Learned estimates of DFT results (not first-principles results)

compound & functional & predicted band gap E$_{g}$ of In$_{0.1875}$Al$_{0.0625}$Ga$_{0.75}$N [eV] \\
\hline
In$_{0.1875}$Al$_{0.0625}$Ga$_{0.75}$N/Al$_{x}$Ga$_{1-x}$N (x = 0.625) heterojunction (substrate: AlN(0001)) & ML-HSE06 + SOC & 2.5 \\